A fitted model's guesses for possibly hypothetical materials (not first-principles results):

LaVF₆ in Fm3̄m, No. 225 by ML-r2SCAN+U => hole mass 18.7 m0
Rb₂AgVTeS₃ in Cc, No. 9, neutral v_Ag, μ_Ag at the Ag-rich limit by ML-r2SCAN => energy of formation 1.13 eV
Sn dissolved in Ag at 450 K by ML-r2SCAN => intergranular segregation free energy -0.16 eV
amorphous Y₀.₈Si₀.₂O₁.₁₆N₀.₂₉ on InAlAs₂ by ML-r2SCAN with hybrid band edges (remark: a learned potential made the glass; this method failed a lab check) => band offset CBM(Y₀.₈Si₀.₂O₁.₁₆N₀.₂₉) − CBM(InAlAs₂) 1.73 eV
Lu₂CO in R3̄m, No. 166 by ML-r2SCAN => G 122 GPa
vanadium (110)/lanthanum oxyorthosilicate (100) (X1 oxyorthosilicate structure) interface by ML-r2SCAN+rVV10 with HSE06 band edges => electron barrier height 1.66 eV
Li₅ReO₆ in C2/m, No. 12, Mg_Li, under the most favorable growth conditions for the defect by ML-r2SCAN with HSE06 band edges (remark: further charges may be stable) => formation energy with the Fermi level at midgap -1.27 eV
Ga₃BC₃ in P6₃/mmc, No. 194 by ML-HSE06 => formation energy per atom 0.19 eV atom⁻¹
Ag₂HgSnTe₄ (110) in I4̄2m, No. 121 by ML-r2SCAN+rVV10 => surface energy σ 0.38 J m-2
Ga6InSb in Pmma by ML-r2SCAN => B_0 51.7 GPa
SrMgCu₂Ni₂Ge₂Te₈ in Pmmn, No. 59 by ML-r2SCAN+rVV10 => average linear thermal expansion coefficient at 300 K 14.4 ×10⁻⁶ K⁻¹
CsAs₂Se₃ in Pnma, No. 62, N_Se by ML-HSE06 (remark: further charges may be stable) => (-1/0) charge transition level above the VBM 0.63 eV
HfAl on amorphous Al2O3 by ML-r2SCAN (remark: a learned potential made the glass; this method failed a lab check) => eWF 3.76 eV
Sr₂CaO₃ in C2/m, No. 12, Ir_Sr by an ML model of the study of a defect (r2SCAN, against HSE06's band edges) (remark: further charges may be stable) => defect formation energy at mid-gap under the most favorable growth conditions 2.30 eV
TlAlS2 in R-3m by ML-r2SCAN => ε(0) 30.4
cubic sodium selenide (111)/rhombohedral barium titanate (112̄0) heterostructure by ML-r2SCAN+rVV10 with HSE06 band edges => band offset VBM(Na₂Se) − VBM(BaTiO₃) 2.08 eV
non-crystalline As₁₅Ge₂₁S₃₈Sb₆Te₂₀ by ML-HSE06 (remark: a learned potential made the glass) => estimated electronic band gap ignoring tail states 1.93 eV
LaTh4As5 in C2/m by ML-r2SCAN => B_0 96 GPa
K5GeP3 in Pnma, (001) surface, from the bulk band edges by ML-HSE06 => ionization potential (IP) 2.42 eV
Ac₂CuGaS₄ in P2₁/m, No. 11 by ML-r2SCAN => hole mass 0.84 m0
SbS₂ in C2/m, No. 12, V_S, under the most favorable growth conditions for the defect by ML-r2SCAN+rVV10 with HSE06 band edges (remark: further charges may be stable) => formation energy with the Fermi level at midgap 0.49 eV
tetragonal Ta₄N₅ (100) on hexagonal titanium (0001) by ML-r2SCAN+rVV10 (remark: this method failed a lab check) => work per unit area to separate the interface into two free surfaces 4.29 J m-2
titanium nitride (001)/B-terminated molybdenum diboride (0001) (rhombohedral molybdenum diboride structure) interface by ML-r2SCAN+rVV10 (remark: this method failed a lab check) => reversible work per unit area to separate the interface into two free surfaces 2.20 J m-2
Sr4La2Zn7Ir4Rh in R32 by ML-r2SCAN => B_0 67 GPa